Values estimated by a neural network for possibly hypothetical materials (not first-principles results)

## Sr₃Au₈Al₃ [C2/m, No. 12]
ML-r2SCAN meta-GGA results
elastic tensor component C44: 29 GPa

## C₃H₁₀CdNO₇P [Cc, No. 9], at a temperature of 300 K
ML-r2SCAN meta-GGA results
anharmonic phonon linewidth as a percentage of phonon frequency (weighted by heat capacity): 6.7

## La₂Mg₄SnP₃ [P4̄m2, No. 115]
ML-r2SCAN meta-GGA results
R(633 nm): 37 %

## Cs₄Co₃F₁₀ [P1̄, No. 2], at a temperature of 300 K
ML-r²SCAN+U results
percentage of lattice thermal conductivity from wave-like tunnelling: 35